Surrogate-model predictions

Calculations on Pm-3m PrCd (100)/P4_12_12 MgAs4 (101) with ML-estimated r²SCAN+rVV10 (remark: this method failed a lab check: work of separation) yield a work of separation of 2.79 J/m². With ML-estimated r²SCAN+rVV10, we obtain for I-42d CdSiAs2(101) on P63mc InN(11-20) a work of separation of 0.69 J/m². With ML-estimated r²SCAN+rVV10, we obtain for Im-3m Na (100)/I4/mmm NbPd3 (001) a work of separation of 1.5 J/m². Calculations on P-3m1 PtSe2 (0001)/4H SiC (0001)B with ML-estimated r²SCAN+rVV10 (remark: this method failed a lab check: work of separation) yield a work of separation of 0.77 J/m². With ML-estimated r²SCAN+rVV10, we obtain for Im-3m Nb(100) on R-3m KErTe2(10-14) (remark: this method failed a lab check: work of separation) a work of separation of 1.64 J/m². With ML-estimated r²SCAN+rVV10, we obtain for P6/mmm MgB2(10-11) on P-6m2 TaN(10-10) a work of separation of 2.14 J/m². With ML-estimated r²SCAN+rVV10, we obtain for Pm-3m PrHg (100)/I4/mmm Pa (110) a work of separation of 2.58 J/m². With ML-estimated r²SCAN+rVV10, we obtain for Pm-3m TmMg (110)/C2/m CuAl (10-1) a work of separation of 2.69 J/m². With ML-estimated r²SCAN+rVV10, we obtain for I4/mcm Co2B (110)/Pm-3m RuAl (100) a work of separation of 4.88 J/m². With ML-estimated r²SCAN+rVV10, we obtain for Pbam Y4C5 (110)/P6_3/mmc Zr (10-10) a work of separation of 2.63 J/m². With ML-estimated r²SCAN+rVV10, we obtain for V(110) on V-ended V3Si(001) (A15 structure) (remark: this method has passed no lab check, and failed one on pairs that react) a work of separation of 5.03 J/m². With ML-estimated r²SCAN+rVV10, we obtain for Pnma Co2Si (001)/P4_132 Ta3Al2C (110) a work of separation of 4.98 J/m². Calculations on P63/mmc Na3P(10-10) on R-3m Bi2Te2S(0001) with ML-estimated r²SCAN+rVV10 yield a work of separation of 0.41 J/m². Calculations on P-6m2 WC (11-20)/Fm-3m ScSb (100) with ML-estimated r²SCAN+rVV10 yield a work of separation of 2.25 J/m². With ML-estimated r²SCAN+rVV10, we obtain for P4/mmm NbIr (100)/I-42d AgGaS2 (101) (remark: this method failed a lab check: work of separation) a work of separation of 2.61 J/m². With ML-estimated r²SCAN+rVV10, we obtain for Pm-3m LaCd (100)/Fm-3m SrS (100) (remark: this method failed a lab check: work of separation) a work of separation of 0.78 J/m². With ML-estimated r²SCAN+rVV10, we obtain for I-4 Zr3Te(110) on P-4m2 AlGaAs2(112) [zincblende (110)] (remark: this method failed a lab check: work of separation) a work of separation of 3.15 J/m². Calculations on Pm-3m LaPd3(110) on P4/mmm CuAu(001) with ML-estimated r²SCAN+rVV10 yield a work of separation of 3.51 J/m². Calculations on P6_3/mmc Ti2GaC (0001)/P2_1/c La2Si2O7 (011) with ML-estimated r²SCAN+rVV10 (remark: this method failed a lab check: work of separation) yield a work of separation of 1.78 J/m². Calculations on Pm-3n Nb3Sn (110)/P2_1/m TiS3 (001) with ML-estimated r²SCAN+rVV10 (remark: this method failed a lab check: work of separation) yield a work of separation of 3.53 J/m². Calculations on Pna2_1 MgGeN2 (100)/I4/mmm Sr2TiO4 (001) with ML-estimated r²SCAN+rVV10 yield a work of separation of 1.32 J/m². Calculations on I-42m Cu2HgSiTe4(001) on I213 Hg3S2Cl2(100) with ML-estimated r²SCAN+rVV10 yield a work of separation of 0.53 J/m². With ML-estimated r²SCAN+rVV10, we obtain for Fm-3m YPo (100)/Fm-3m Au (111) a work of separation of 1.99 J/m². Calculations on P63/mmc Re(0001) on Fm-3m Ag(100) with ML-estimated r²SCAN+rVV10 yield a work of separation of 3.16 J/m².